Rough figures, taken from calculations and perturbed at random.

Q: What is the approximate DFT (r2SCAN) barrier to long-range migration in three dimensions for diffusion of the Nb(Ni)-V(Ni) complex in fluorite-type nickel disilicide (remark: The r2SCAN search in 96 sites also met a path whose top is at only about 2.6 eV)? A: 2.98 eV.
Question: For diffusion of the Ga(Ti)-V(Ti) complex in anatase titanium dioxide (charge state -5) (remark: The guest and the vacancy have formal charges of one sign, so they may repel, and be kept together only by the definition), what is the ΔEm ([0 1 0] direction) in approximate DFT (r2SCAN)? Answer: about 2.06 eV.
Property: barrier to long-range migration in three dimensions; system: diffusion of the S(Si)-V(Si) complex in silicon (charge state +1, unpaired electrons: 1) (remark: The lowest form's or the saddle's largest moves, in the smaller cell and then in HSE06, add up to over 0.8 Å, so HSE06's value is less sure); approximate DFT (r2SCAN) value: about 2.37 eV.
The barrier to long-range migration in three dimensions obtained with approximate DFT (r2SCAN) for Brᵢ migration in rhombohedral yttrium oxyfluoride (charge state +1) is about 1.76 eV.
For a system consisting of Fᵢ migration in bcc tantalum, the approximate DFT (r2SCAN) barrier to long-range migration in three dimensions is 0.33 eV.
This section concerns Coᵢ migration in β-gallium oxide (charge state +1, unpaired electrons: 2), whose ΔEm ([0 1 0] direction) in approximate DFT (r2SCAN) is 0.0 eV.
With approximate hybrid DFT (HSE06), the migration barrier in the (0 0 1) plane for Ruᵢ migration in zinc oxide (charge state +2) (remark: At the highest saddle the closed shell isn't the lowest electronic state; If the spin changes on the way, to 4 unpaired electrons, the barrier in r2SCAN in the smaller cell could be as low as 1.13 eV; If the spin changes on the way, to 2 unpaired electrons, the barrier in r2SCAN could be as low as 1.01 eV; If the spin changes on the way, to 2 unpaired electrons, the barrier in HSE06 could be as low as 1.35 eV) is 1.93 eV.
The approximate DFT (r2SCAN) result for the barrier to long-range migration in three dimensions of Moᵢ migration in anatase titanium dioxide (charge state +6) is 2.67 eV.
The entry for Cᵢ migration in aluminum nitride (charge state +2) records the approximate DFT (r2SCAN) migration barrier in the (0 0 1) plane as about 1.44 eV.
The approximate DFT (r2SCAN) value of the barrier to long-range migration in three dimensions for Pdᵢ migration in gallium antimonide (charge state 0) is about 0.24 eV.
The approximate DFT (r2SCAN) barrier to long-range migration in three dimensions for Zn migration by the vacancy mechanism in GaAs (F-43m, zinc-blende, on Ga's site, paired with a vacancy of Ga, charge -4) (remark: The guest and the vacancy have formal charges of one sign, so they may repel, and be kept together only by the definition) is 1.49 eV.
The barrier to long-range migration in three dimensions that approximate hybrid DFT (HSE06) assigns to Geᵢ migration in indium phosphide (charge state +2) is about 1.74 eV.
Within the approximate hybrid DFT (HSE06) approximation, the ΔEm ([1 0 1] direction) for Snᵢ migration in monoclinic zirconia (charge state +4) takes the value about 2.35 eV.
Our approximate DFT (r2SCAN) estimate of the barrier to long-range migration in three dimensions for Ru migration by the interstitial mechanism in LiTaO3 (R3c, rhombohedral, charge +2) is 2.92 eV.
For Agᵢ migration in diamond-cubic carbon (charge state 0, unpaired electrons: 3) (remark: If the spin changes on the way, to 1 unpaired electrons, the barrier in r2SCAN could be as low as 4.51 eV; If the spin changes on the way, to 1 unpaired electrons, the barrier in HSE06 could be as low as 4.36 eV), the barrier to long-range migration in three dimensions expected from approximate hybrid DFT (HSE06) is 6.34 eV.
